- orthorhombic TaGe2O6 (No. 74): ML-r2SCAN hole mass 2.35 m_e
- orthorhombic CsLiUS3 (No. 63): ML-r2SCAN+rVV10 hole mass 8.2 m_e
- BaCaIn2Cl6 (R3): ML-r2SCAN+rVV10 hole mass 4.2 m_e
- trigonal MgZn2Al6O12 (No. 164): ML-r2SCAN hole mass 3.14 m_e
- Ca5(AsO4)3Br (P63/m): ML-r2SCAN hole mass 4.3 m_e
- monoclinic K2Tl2PtO6 (No. 12): ML-r2SCAN hole mass 2.81 m_e
- monoclinic Na2ZnNiO4 (No. 13): an ML model of a calculation of effective masses (r2SCAN on HSE06's structure, without spin-orbit coupling) mean hole mass 3.15 mₑ
- orthorhombic Ca3Mn2O7 (No. 36): ML-r2SCAN+U hole mass 6.8 m_e
- monoclinic Sr2HfSe2S2 (No. 11): ML-r2SCAN+rVV10 hole mass 0.71 m_e
- trigonal GdTiTaO6 (No. 149): ML-r2SCAN hole mass 2.23 m_e
- trigonal Rb2MgFeH6 (No. 164): ML-r2SCAN hole mass 33 m_e
- monoclinic N2S3Cl2 (No. 4): ML-r2SCAN+rVV10 hole mass 2.93 m_e